ML estimates

When tetragonal ScRhIrAl in No. 119 is calculated with ML-r2SCAN, the reflectivity for light of wavelength 633 nm is 59.0 %.
We ran ML-r2SCAN on tetragonal LaAgCu5 in No. 123 and found that its solar energy absorption of an opaque layer is 34.6 %.
We ran ML-r2SCAN+rVV10, against HSE06's band edges on As on Te's site in NaDyTe2 in R-3m (remark: 4f levels left out) and found that its min(E_T − E_V, E_C − E_T) for the deepest defect level is 0.381 eV.
When K7SrBi2Ga15S30 in R32 is calculated with ML-r2SCAN shifted to the HSE06 gap, the direct optical absorption onset E_onset at 1 μm⁻¹ is 3.48 eV.
We ran ML-r2SCAN on orthorhombic V2AuSb in No. 38 and found that its ρ_0 × λ is 26.3 ×10⁻¹⁶ Ω m².
When triclinic MgCr7(SO4)12 in No. 1 is calculated with ML-r2SCAN+U, the phonon band center is 510 cm⁻¹.
When La2Y4Fe6Ge6O3 in Cm is calculated with ML-r2SCAN, the bulk modulus (K) is 98 GPa.
When ZrPdAgMo in I-4m2 is calculated with ML-r2SCAN, the DOS(E_F) (with SOC) is 0.618 per eV per atom.